Machine-learning estimates, not calculations

Calculations on P4/mmm TiAl(110)/Fm-3m KBr(100) with ML-estimated r2SCAN+rVV10 (remark: this method failed a lab check: work of separation) yield a work of separation of 0.3 J/m².
Calculations on P63/mmc Hf(0001)/Pm-3m CoAl(110) with ML-estimated r2SCAN+rVV10 yield a work of separation of 4.39 J/m².
Calculations on P63/mmc Mo2GaC(0001) on Im-3m Mo(110) with ML-estimated r2SCAN+rVV10 yield a work of separation of 5.57 J/m².
Calculations on Fm-3m LaSe(100)/Fm-3m LaMg3(100) with ML-estimated r2SCAN+rVV10 yield a work of separation of 0.97 J/m².
With ML-estimated r2SCAN+rVV10, we obtain for Al-terminated Ta2AlC(0001) with a CuAu(101) overlayer (remark: this method has passed no lab check, and failed one on pairs that react) a work of separation of 3.11 J/m².
Calculations on C2/m Nb2Se(001)/P21/m NbSe3(001) with ML-estimated r2SCAN+rVV10 yield a work of separation of 0.75 J/m².
With ML-estimated r2SCAN+rVV10, we obtain for Pn-3m SiC2N4(110)/I-42d CuAlSe2(110) a work of separation of 0.49 J/m².
With ML-estimated r2SCAN+rVV10, we obtain for R32 Ni3Se2(01-12)/Ama2 Sr2SnS4(100) (remark: this method failed a lab check: work of separation) a work of separation of 0.48 J/m².
Calculations on P63/mmc Ru2B3(10-12)/P4mm BaTiO3(100) with ML-estimated r2SCAN+rVV10 (remark: this method failed a lab check: work of separation) yield a work of separation of 2.47 J/m².
With ML-estimated r2SCAN+rVV10, we obtain for Fm-3m NaI(110)/Pnma ThS2(100) a work of separation of 0.4 J/m².
With ML-estimated r2SCAN+rVV10, we obtain for I4/mmm TiH2(101) on I4/mcm CoSn2(110) a work of separation of 1.49 J/m².
Calculations on Pm-3m CoGa(110)/Cmce Ga(001) with ML-estimated r2SCAN+rVV10 yield a work of separation of 2.13 J/m².